Estimates, from a fitted model

So the ML-estimated ε_0 of Ca₂.₇Sn₀.₃O₄ is 10.9.
Working with V₄NdRbO₁₂? Remember its ML-estimated static dielectric constant is 13.
- Ba2HoNbO6: ML-estimated static dielectric constant ~ 39
ML-estimated static dielectric constant of I4/mmm Cd₂Rb₃Br₇ at 300 K: 10.9
The material of interest, Al₃GdSe₂O₁₀, has an ML-estimated relative permittivity of 11.